Cu₃Ga [No. 194] by ML-r2SCAN, quasi-harmonic to first order => mean linear thermal expansion coefficient at 300 K from r2SCAN 17 ppm/K
MnCo₉As₁₂Pb₂ [No. 12] by ML-r2SCAN => bulk elastic modulus 93 GPa
KTlHgSiTe₄ [No. 23], (130) facet by ML-r2SCAN => specific surface energy 0.2 J/m2
Ru₅Cu₇ [No. 166], (0001) facet by ML-RPBE => E_ads(N) from RPBE 1.1 eV
C₂₆H₁₄F₄I₂N₆ [No. 2] by ML-HSE06 => estimated band gap 2.6 eV
Zn2InAl3O8 [R-3m], interstitial H by ML-HSE06 (remark: further charges may be stable) => trap level Et − Ev (1+/0) 4.4 eV
SrMgZn₇Cu₇ [No. 11] by ML-r2SCAN => bare plasma frequency ωpl 5.4 eV
SrSc₂F₈ [No. 12], (001) facet by ML-r2SCAN+rVV10 => valence band maximum below the vacuum level 9.2 eV
Tl₂Sb₄Te [No. 166] by ML-r2SCAN+rVV10 => shear modulus G 17 GPa
β-Ga₂O₃/β-Al₀.₂₅Ga₁.₇₅O₃ heterojunction on a (2̄01) β-AlGaO₃ substrate by an ML model of a dielectric-dependent hybrid + spin-orbit coupling (remark: this method failed a lab check) => conduction band step from β-Ga₂O₃ to β-Al₀.₂₅Ga₁.₇₅O₃ 0.2 eV
Cu₂Pd₃Pb₆Au₄ [No. 8] by ML-r2SCAN => bare plasma frequency ωpl 4.4 eV
NdBeC₇N₁₁ [No. 47] by ML-HSE06 (remark: 4f levels left out) => estimated band gap 4.7 eV
KAgCd₂Te₃ [No. 10], (111) facet by ML-r2SCAN+rVV10 => specific surface energy 0.3 J/m2
Mo, dilute limit of Ta doping by ML-r2SCAN => enthalpy of dissolution of the solute from its elemental form -0.7 eV
amorphous In₀.₆₅Ga₀.₃₁Sn₀.₀₄O₁.₅₂ by ML-r2SCAN+rVV10 (remark: a learned potential made the glass) => E_form -1.8 eV/atom
FeCo₂Si/SiGe(100) stack by ML-r2SCAN => areal energy density of the interface 2.2 J/m2